Approximate values from a learned model for possibly hypothetical materials (not simulated directly).

We ran ML-HSE06 + SOC on the In₀.₅₆₂₅Al₀.₄₃₇₅As₀.₈₇₅Sb₀.₁₂₅/Ga₀.₆₂₅Al₀.₃₇₅Sb interface, strained to InP (001) (remark: this method failed a lab check) and found that its electron barrier from the first layer into the second is 0.53 eV.